ML-r²SCAN on a learned potential's paths predicts that vacancy-mediated barium self-diffusion in rhombohedral barium titanium oxide Ba4TiO6 (R-3c) (ion charge: 2, path: the easiest) has an activation barrier for hopping of 1.42 eV. ML-HSE gives a monoclinic ordered Hg0.125Zn0.875TeO4(100) slab (C2) (from the bulk band edges) a valence band maximum below the vacuum level of 8.61 eV. ML-r²SCAN+rVV10 with HSE06 band edges gives CuPd(110)/TiO2-terminated BaTiO3(001) (cubic perovskite structure) a ΦBn of 0.25 eV. ML-r²SCAN+rVV10 with HSE06 band edges gives F on O's site in Te3SeO8 (P-1) (remark: further charges may be stable) an ε(+/0) − Ev of 2.39 eV. ML-r²SCAN predicts that orthorhombic La-Ru-Sn compound La2RuSn (Cmcm) has a ΔHf of -0.56 eV atom⁻¹. ML-r²SCAN gives the (20-1) surface of ZrTi2TaPt2N2 (P21/m) a vacuum work function of 3.96 eV. ML-r²SCAN with hybrid band edges predicts that a-In2Hf2O7 on a 3C-SiC substrate (remark: a learned potential made the glass; this method failed a lab check) has a conduction band step from the semiconductor to the insulator of 0.32 eV. ML-r²SCAN+rVV10 predicts that a-Al2O3-Ta2O5-TiO2 (26.6 mol% Ta2O5 and 16.5 mol% TiO2, balance Al2O3) (remark: a learned potential made the glass) has a per-atom formation energy of -3.16 eV atom⁻¹. ML-r²SCAN+rVV10 with HSE06 band edges predicts that the CsCl-type PrHg(110)/tetragonal AlGaAs2(100) [zincblende (110)] interface (remark: this method failed a lab check; 4f levels left out) has a ΦBn of 0.81 eV. ML-r²SCAN gives the (120) surface of Li8CdNi7P8O32 (Pnma) a surface energy γ of 0.91 J/m^2. ML-r²SCAN with HSE06 band edges predicts that a P_Se center in triclinic LiGeSe2 (P-1) (remark: further charges may be stable) has an ε(0/−) − Ev of 0.79 eV. ML-r²SCAN with HSE06 band edges gives a La_Ba center in monoclinic barium tin oxide Ba2Sn3O8 (C2/m) (at the allowed chemical potentials that minimize its formation energy) (remark: further charges may be stable) a formation energy for EF in the middle of the band gap of -0.96 eV. ML-r²SCAN+rVV10 with HSE06 band edges gives monolayer WSe2 on Sb(01-12) (remark: this method failed a lab check) a ΦBn of 0.75 eV. ML-r²SCAN+rVV10 gives Y6CuBr10 (P-1) an estimated VBM–CBM gap of 0.04 eV. ML-r²SCAN predicts that a-HfO2 covered by Pd3Cr (remark: a learned potential made the glass) has an unrelaxed W_sep of 1.64 J/m^2. ML-r²SCAN+rVV10 gives In(101)/HfN(110) (rock salt structure) (remark: this method failed a lab check) a work of separation of 2.25 J/m^2. ML-r²SCAN gives Al2SiO4F2 (Pnma) (at 300 K) a phonon thermal conductivity of the isotopically pure crystal of 25.5 W/m-K. ML-r²SCAN predicts that an orthorhombic Zr-Pt-Mg compound ZrPtMg(013) slab (Pnma) has a vacuum work function of 3.79 eV. ML-r²SCAN+rVV10 predicts that a-Si0.7Zr0.3O2 (remark: a learned potential made the glass) has a density ρ of 3.04 g cm⁻³. ML-r²SCAN gives monoclinic Nb-Fe-Mo compound Nb5Fe2Mo5 (C2/m) an estimated VBM–CBM gap of 0.00 eV. ML-r²SCAN gives orthorhombic vanadium nickel oxide V3NiO (Cmcm) an estimated VBM–CBM gap of 0.00 eV. ML-r²SCAN+rVV10 predicts that orthorhombic ordered Sr0.2Ca0.8Sb (Immm) has a bulk modulus K of 40.9 GPa. ML-r²SCAN+rVV10 predicts that the (1-11) surface of Lu2ZrO5 (P-1) has a surface energy γ of 1.27 J/m^2. ML-r²SCAN predicts that tetragonal Sr2MgH4F2 (I4/mmm) has a r2SCAN high-frequency relative permittivity of 3.25. an ML model of the study of a defect (r²SCAN+rVV10, against HSE06's band edges, with one trapped carrier's self-interaction removed) gives a P_i center in orthorhombic HoSeBr (Pmmn) (remark: further charges may be stable) a defect formation energy (DFE) with EF at the center of the band gap, under defect-favoring growth conditions of 2.53 eV. ML-r²SCAN gives an orthorhombic Co-Pd compound CoPd3(010) slab (Imm2) a surface energy γ of 1.63 J/m^2. ML-GGA-PBEsol gives EuGe2-type SrGe2 a room-temperature resistivity of 46.1 μΩ-cm. an ML model of a dielectric-dependent hybrid+SOC gives the β-Ga1.5In0.5O3/β-Al1.25In0.5Ga0.25O3 heterojunction, strained to β-Al1.25Ga0.75O3 (010) (remark: this method failed a lab check) a conduction band step from the first layer to the second layer of 0.94 eV. ML-r²SCAN+rVV10 gives a-Ge32In18S29Se21 (remark: a learned potential made the glass) a density ρ of 4.63 g cm⁻³. ML-HSE gives triclinic Ca2HfGeSi2O10 (P-1) an estimated VBM–CBM gap of 6.28 eV. ML-r²SCAN gives monoclinic Sr12TlBN10 (Pc) an average linear thermal expansion coefficient at room temperature of 12.3 ppm/K. ML-r²SCAN predicts that an orthorhombic Lu-Pd compound Lu7Pd6(001) slab (Pmm2) has a vacuum work function of 3.25 eV.